Surrogate-model predictions

With estimated r2SCAN+rVV10, we obtain for I4/mmm NbPd3(112) on P21/c Sr2B2O5(101) (remark: this method failed a lab check: work of separation) an ideal work of separation (W_sep) of 1.07 J m⁻².
With estimated r2SCAN+rVV10, we obtain for a trigonal NiTe2(0001)/tetragonal Sn(100) junction an ideal work of separation (W_sep) of 0.68 J m⁻².